Within ML-r2SCAN meta-GGA, the (102) surface of YRh2Zn10 (space group Fmmm) is found to have an E_vac − E_F of 4.09 eV.
Within ML-r2SCAN meta-GGA, the YTa2In (010) surface (space group Immm) is found to have an E_vac − E_F of 3.69 eV.
CoBaPdF6 (space group C2) was studied in ML-HSE06 hybrid DFT, where its estimated bandgap equals 3.11 eV.
Within ML-r2SCAN+rVV10, amorphous Ga19Ge58Se19S4 (remark: a learned potential made the glass) is found to have a formation energy per atom of -0.08 eV atom⁻¹.
the Ta2NiTe6 bilayer was studied in ML-r2SCAN+rVV10 (remark: this method failed a lab check), where its separation energy per unit area equals 0.350 J m-2.
Va_Nb^× in Nb2RuGe3 (space group P63/mmc) (in the niobium-rich limit) was studied in ML-r2SCAN+rVV10, where its ΔE_f equals 1.40 eV.
glassy Ge0.1Si0.08As0.5Se0.32 was studied in ML-r2SCAN meta-GGA (remark: a learned potential made the glass), where its ε(0) equals 11.7.
La7Sb4 (space group C2/m) was studied in ML-r2SCAN+rVV10, where its E_f equals -1.11 eV atom⁻¹.
Ba2V3O8(OH) (space group P21/m) was studied in ML-r2SCAN+U, where its modulus of elasticity in shear equals 36.8 GPa.
Within ML-r2SCAN+rVV10, the Sr15Ga2Cu7Ir7 (10-14) surface (space group R3m) is found to have an E_vac − E_F of 2.64 eV.
Mg2CdSe2S (space group Cc) was studied in ML-r2SCAN meta-GGA, where its clamped-ion permittivity ε_∞ computed with the r2SCAN functional equals 4.62.
a film of crystalline TiVN2 on Al2O3, interfacial oxygen 4.5 nm⁻² was studied in ML-r2SCAN meta-GGA (remark: a learned potential made the glass; this method failed a lab check), where its effective metal work function equals 5.63 eV.
Si on Ga's site in Ga2AlN3 (space group Imm2) (in the growth that favours it most) was studied in ML-r2SCAN with HSE06 band edges (remark: further charges may be stable), where its defect formation energy E^f for a mid-gap Fermi level equals -0.54 eV.
CaPtAs (space group P213) was studied in ML-r2SCAN meta-GGA, where its intrinsic resistivity at 300 K equals 93 uOhm cm.
Within ML-r2SCAN meta-GGA, a film of crystalline Sn on ZrO2, interfacial oxygen 7 nm⁻² (remark: a learned potential made the glass; this method failed a lab check) is found to have an effective metal work function of 4.65 eV.
SrPbZn2O2S2 (space group P3m1) was studied in ML-r2SCAN meta-GGA, where its m_e* equals 0.46 m0.
Within ML-r2SCAN meta-GGA, a film of ScGa on HfO2 (remark: a learned potential made the glass) is found to have an unrelaxed work of separation of 3.24 J m-2.
CoPtIn (space group Cmcm) was studied in ML-r2SCAN meta-GGA, where its modulus of elasticity in shear equals 46.1 GPa.
Within ML-r2SCAN+rVV10, glassy La0.7Ca0.18B0.12O1.41 (remark: a learned potential made the glass) is found to have a mass per unit volume of 5.51 g/cm^3.
HfTi12Sn3 (space group Pmmm) was studied in ML-r2SCAN meta-GGA, where its modulus of elasticity in shear equals 51 GPa.
Within an ML model of a dielectric-dependent hybrid + spin-orbit coupling, the interface of NaTaO3 with SrSn0.5Ti0.5O3, strained to AgNbO3 (001) (remark: this method failed a lab check) is found to have a band offset VBM(NaTaO3) − VBM(SrSn0.5Ti0.5O3) of 0.05 eV.
Within ML-r2SCAN+rVV10, the Mo(OH)2 bilayer (remark: this method failed a lab check) is found to have a separation energy per unit area of 0.709 J m-2.
the interface of β-(Al0.375Ga0.625)2O3 with β-Al0.5In0.5GaO3, strained to β-In0.5Ga1.5O3 (010) was studied in an ML model of a dielectric-dependent hybrid + spin-orbit coupling (remark: this method failed a lab check), where its band offset CBM(β-Al0.5In0.5GaO3) − CBM(β-Al0.75Ga1.25O3) equals -0.65 eV.
Within ML-RPBE, the (11-20) surface of CaMo6S8 (space group R-3) is found to have a S adsorption energy (RPBE) of -0.12 eV.